Estimates for ideal, clean interfaces

estimated r²SCAN+rVV10 run on Nb3Si(100) (P4_2/n) deposited on Nb3Au(100) (Pm-3n) finished: work of separation W_sep = 4.8 J m⁻²
estimated r²SCAN+rVV10 run on Pnma Ni3B(010) on Pbam Ca2SnO4(111) (remark: this method failed a lab check: work of separation) finished: work of separation W_sep = 1.8 J m⁻²
estimated r²SCAN+rVV10 run on ZrB12(111) (Fm-3m) deposited on LaZn5(0001) (P6/mmm) finished: work of separation W_sep = 4.3 J m⁻²
estimated r²SCAN+rVV10 run on YCrO3(110) (Pnma) deposited on La2O3(0001) (P-3m1) finished: work of separation W_sep = 1.5 J m⁻²
estimated r²SCAN+rVV10 run on YH2(111) (Fm-3m) deposited on Cr2AlC(0001) (P6_3/mmc) finished: work of separation W_sep = 2.6 J m⁻²
estimated r²SCAN+rVV10 run on MoO2(100) (P4_2/mnm) deposited on V3S(101) (I-42m) finished: work of separation W_sep = 3.2 J m⁻²
estimated r²SCAN+rVV10 run on Pr(0001) (P6_3/mmc) deposited on Nb(110) (Im-3m) finished: work of separation W_sep = 2.8 J m⁻²
estimated r²SCAN+rVV10 run on I4/mcm Ta2Si(112) on P63/mcm Ta5N6(0001) finished: work of separation W_sep = 3.9 J m⁻²
estimated r²SCAN+rVV10 run on PdAs2(111) (Pa-3) deposited on Zr2InN(0001) (P6_3/mmc) finished: work of separation W_sep = 3.8 J m⁻²
estimated r²SCAN+rVV10 run on TaGe2(10-10) (P6_222) deposited on CdSiAs2(110) (I-42d) (remark: this method failed a lab check: work of separation) finished: work of separation W_sep = 1.5 J m⁻²
estimated r²SCAN+rVV10 run on NbIr(100) (P4/mmm) deposited on Bi2Al4O9(010) (Pbam) (remark: this method failed a lab check: work of separation) finished: work of separation W_sep = 3 J m⁻²
estimated r²SCAN+rVV10 run on Ta(111) (Im-3m) deposited on LaCd(110) (Pm-3m) finished: work of separation W_sep = 2.8 J m⁻²
estimated r²SCAN+rVV10 run on Pnma BiCuS2(001) on I4/mmm Ba2ZrO4(001) finished: work of separation W_sep = 0.6 J m⁻²
estimated r²SCAN+rVV10 run on CaNb2O6(010) (Pbcn) deposited on KI(100) (Fm-3m) finished: work of separation W_sep = 0.4 J m⁻²
estimated r²SCAN+rVV10 run on P4/nmm BiOBr(001) on F-43m HfPdSn(100) finished: work of separation W_sep = 0.7 J m⁻²
estimated r²SCAN+rVV10 run on Pt2B(0001) (P6_3/mmc) deposited on YPO4(110) (I4_1/amd) (remark: this method failed a lab check: work of separation) finished: work of separation W_sep = 1 J m⁻²
estimated r²SCAN+rVV10 run on Ti(10-11) (P6_3/mmc) deposited on V(110) (Im-3m) finished: work of separation W_sep = 4.5 J m⁻²
estimated r²SCAN+rVV10 run on TmTl(100) (Pm-3m) deposited on W(110) (Im-3m) finished: work of separation W_sep = 3.3 J m⁻²
estimated r²SCAN+rVV10 run on SrHg(100) (Pm-3m) deposited on Sr3P2O8(0001) (R-3m) (remark: this method failed a lab check: work of separation) finished: work of separation W_sep = 0.4 J m⁻²
estimated r²SCAN+rVV10 run on Pt(110) (Fm-3m) deposited on Ag(100) (Fm-3m) finished: work of separation W_sep = 2.9 J m⁻²
estimated r²SCAN+rVV10 run on WSe2(0001) (P6_3/mmc) deposited on CaPtF6(01-12) (R-3) finished: work of separation W_sep = 0.2 J m⁻²
estimated r²SCAN+rVV10 run on SrO-terminated SrTiO3(001)–Ce(001) interface (remark: this method failed a lab check: a work of adhesion's change between two substrates) finished: work of separation W_sep = 1.3 J m⁻²
estimated r²SCAN+rVV10 run on P63/mmc SrCuAs(0001) on Pm-3m Na3OCl(100) finished: work of separation W_sep = 1.1 J m⁻²
estimated r²SCAN+rVV10 run on Pd(001) on RhSi(001) (FeSi structure) (remark: this method has passed no lab check, and failed one on pairs that react) finished: work of separation W_sep = 3.5 J m⁻²